Machine-learning estimates, not calculations

surrogate HSE06 hybrid DFT predicts that P on Si's site next to interstitial vanadium (V, which isn't a vacancy) in 4H-SiC (P63mc) has a pair binding energy (EF at midgap, energy released on pairing) of -0.18 eV.
estimated HSE06 gives a complex of a Li interstitial and an O atom at an interstitial site in C (Fd-3m) (remark: shallow levels aren't counted) a location of ε(+1/-1) above the valence band edge of 2.84 eV.
ML-predicted HSE06 predicts that Lu replacing a Ti atom next to a H atom at an interstitial site in rutile TiO2 has an energy released by the reaction Lu_Ti(-1) + H_i(0) → Lu_Ti–H_i(-1) of 0.02 eV.
surrogate HSE06 predicts that C on N's site next to Ca on Ga's site in wurtzite GaN (remark: shallow levels aren't counted) has a -1/-2 thermodynamic level (from VBM) of 2.37 eV.